The following values are all machine-learning estimates of the named functional's results, rather than calculations or measurements. Some random noise has been added.

Result for Al on the Si sublattice at the Si(100) face beneath a layer of HfSn (relaxed from COD 2310242) (remark: an idealized interface), surrogate r²SCAN level, segregation energy per dopant atom: -1.2 eV.
In surrogate HSE06, the pairing energy for neutral pair from neutral constituents (energy released on pairing) associated with a boron interstitial defect complexed with sulfur on the oxygen site in quartz-type GeO₂ is 0.1 eV.
With exchange and correlation described by surrogate r²SCAN, the segregation energy (energy change on moving the dopant from inside the semiconductor to its most stable interface site) for the Ga_Si substitutional defect at the interface between Zr₅Si₃ (Mn5Si3 type) and Si(111) (remark: an idealized interface) is -0.8 eV.
With surrogate r2SCAN+rVV10, the impurity-modified work of separation for a film of Co(0001) on In₂O₃(112̄0) (corundum type) with 8.7 S atoms per square nanometre at the interface (remark: this method failed a lab check: a work of adhesion's change between two substrates) is 0.43 J/m².
When the RuAl(110)/rhombohedral perovskite-type LaAlO₃(101̄4) junction incorporating 7.4e14 N atoms per square centimetre (remark: not checked against measurements) is treated with surrogate r²SCAN, the relaxed work of adhesion is 1.55 J/m².
The pair binding energy (positive = bound) for neutral pair from neutral constituents for Au on Ge's site next to interstitial F in zinc-blende SiGe (F-43m, an ordered alloy), according to surrogate HSE06, is 1.04 eV.
According to surrogate HSE06, the binding energy (neutral defects, positive means attraction) for the Au_i–Ru_Zn pair in wurtzite ZnO equals 1.59 eV.
Entry for the TiN(001)/Mo-terminated A15-type Mo₃Si(110) stack with 8.9 atoms/nm² of F between the layers (remark: not checked against measurements): surrogate r²SCAN relaxed work of adhesion = 1.0 J/m².
In the case of a complex of a vacancy on the N sublattice and B-site Cu in zinc-blende BN, the binding energy (positive if they attract) (between neutral defects) from surrogate HSE06 is 6.3 eV.
The surrogate HSE06 value of the binding energy for neutral pair from neutral constituents (positive = bound) for a complex of a vacant Si site and an interstitial Au atom in sinoite (disilicon dinitride oxide) is about 5.98 eV.
The Eb (positive = bound) for neutral defects for a defect pair of Ba substituting for B and Sr substituting for B in h-BN, according to surrogate HSE06, is about 3.04 eV.
The surrogate HSE06 E_bind (isolated defects minus complex) for neutral defects for interstitial N next to interstitial Pd in diamond-cubic Ge (Fd-3m) is about 1.5 eV.
At the surrogate r²SCAN level, the best-site segregation energy for a substitutional Se atom placed at the Pt₃In-on-Si(100) interface (remark: an idealized interface) is -1.9 eV.
The surrogate HSE06 prediction for the pair binding energy for neutral pair from neutral constituents (> 0 is attractive) of Li on Si's site next to interstitial Ta in diamond cubic Si (Fd-3m) is 2.7 eV.
The surrogate r2SCAN+rVV10 functional places the work of separation after relaxation for Na(110)/Sn-terminated 211 MAX-type Zr₂SnC(0001) with an amount of F equivalent to 1.38 ML between film and substrate (remark: this method has passed no lab check, and failed one on pairs that react) at about 1.8 J/m².
With exchange and correlation described by surrogate r²SCAN, the relaxed work of adhesion for the Pd(111)/CrB-type VB(111) interface with an amount of C equivalent to 0.25 ML (remark: not checked against measurements) is about 3.3 J/m².
